Machine-learning estimates, not calculations

{"compound": "NaCl-type LuN(100) with a tetragonal Nb₄N₅(100) overlayer", "method": "ML-predicted r2SCAN+rVV10", "remark": "this method failed a lab check: work of separation", "work of separation [J/m²]": 1.5}
{"compound": "hexagonal ZnO(112̄0) with a rhombohedral Ni₃S₂(011̄2) overlayer", "method": "ML-predicted r2SCAN+rVV10", "remark": "this method failed a lab check: work of separation", "work of separation [J/m²]": 1.5}
{"compound": "hexagonal Ru₇B₃(0001) with a monoclinic TaTe₂(201̄) overlayer", "method": "ML-predicted r2SCAN+rVV10", "work of separation [J/m²]": 2.4}
{"compound": "monoclinic NbTe₂(101̄) with a cubic Fe(110) overlayer", "method": "ML-predicted r2SCAN+rVV10", "work of separation [J/m²]": 1.8}
{"compound": "hexagonal Nd₂O₃(011̄1) with a rhombohedral TlErS₂(0001) overlayer", "method": "ML-predicted r2SCAN+rVV10", "work of separation [J/m²]": 0.5}
{"compound": "tetragonal TaMoN(001) with a L12 NbIr₃(110) overlayer", "method": "ML-predicted r2SCAN+rVV10", "work of separation [J/m²]": 3}
{"compound": "Pm-3m HoRh(111) on P63/mmc MnTe(0001)", "method": "ML-predicted r2SCAN+rVV10", "remark": "this method failed a lab check: work of separation", "work of separation [J/m²]": 1.9}
{"compound": "P6/mmm YCo5(11-21) on P63/mmc Nb2AlC(0001)", "method": "ML-predicted r2SCAN+rVV10", "work of separation [J/m²]": 4.6}
{"compound": "orthorhombic Ag₂SiO₃(001) with a hexagonal Nb₂AlC(0001) overlayer", "method": "ML-predicted r2SCAN+rVV10", "remark": "this method failed a lab check: work of separation", "work of separation [J/m²]": 3.6}
{"compound": "Ni(001)/Ca-terminated CaSnO₃(010) (orthorhombic perovskite structure)", "method": "ML-predicted r2SCAN+rVV10", "remark": "this method failed a lab check: a work of adhesion's change between two substrates", "work of separation [J/m²]": 1.4}
{"compound": "TiSi₂(001) (Fddd) with an orthorhombic BaAg₂(011) overlayer", "method": "ML-predicted r2SCAN+rVV10", "work of separation [J/m²]": 1.4}
{"compound": "Pm-3m KMgF3(110) on I-42d CuInSe2(110)", "method": "ML-predicted r2SCAN+rVV10", "work of separation [J/m²]": 0.7}
{"compound": "orthorhombic Cu₂SnTe₃(010) with a cubic HfRu(100) overlayer", "method": "ML-predicted r2SCAN+rVV10", "work of separation [J/m²]": 2.7}
{"compound": "fcc Au(110) with a tetragonal Ta₂Ni(211) overlayer", "method": "ML-predicted r2SCAN+rVV10", "work of separation [J/m²]": 3.8}
{"compound": "cubic LaS(100) with a MoSi2-type TaNi₂(112) overlayer", "method": "ML-predicted r2SCAN+rVV10", "work of separation [J/m²]": 2.3}
{"compound": "trigonal Ti₃O(101̄0) with a hexagonal Ti₂InN(0001) overlayer", "method": "ML-predicted r2SCAN+rVV10", "work of separation [J/m²]": 3.7}
{"compound": "orthorhombic InSbS₃(001) with a post-perovskite CaPtO₃(010) overlayer", "method": "ML-predicted r2SCAN+rVV10", "work of separation [J/m²]": 1.1}
{"compound": "γ′-Cu₃Al(100) with a hexagonal LiPd(0001) overlayer", "method": "ML-predicted r2SCAN+rVV10", "work of separation [J/m²]": 3.2}
{"compound": "orthorhombic Zn₂SnO₄(001) [spinel (100)] with an orthorhombic YCuS₂(100) overlayer", "method": "ML-predicted r2SCAN+rVV10", "work of separation [J/m²]": 1}
{"compound": "orthorhombic Pd₃Te₂(010) with a cubic Ba₃SnO(100) overlayer", "method": "ML-predicted r2SCAN+rVV10", "work of separation [J/m²]": 1.8}
{"compound": "cubic Si(111) with a TaN(112̄0) (P6̄m2) overlayer", "method": "ML-predicted r2SCAN+rVV10", "remark": "this method failed a lab check: work of separation", "work of separation [J/m²]": 3}
{"compound": "α-BiTaO₄(010) with a hexagonal CuAlO₂(112̄0) overlayer", "method": "ML-predicted r2SCAN+rVV10", "work of separation [J/m²]": 1.1}
{"compound": "Pm-3n Mo3Si(110) on P63/mmc C(0001)", "method": "ML-predicted r2SCAN+rVV10", "work of separation [J/m²]": 1}
{"compound": "fcc Au(111) with a hexagonal Hf(101̄1) overlayer", "method": "ML-predicted r2SCAN+rVV10", "work of separation [J/m²]": 4}